{"compound": "CaLaSiNbO7", "space_group": "Imma", "method": "ML-r2SCAN meta-GGA", "magnetic moment per atom [μ_B/atom]": 0.000}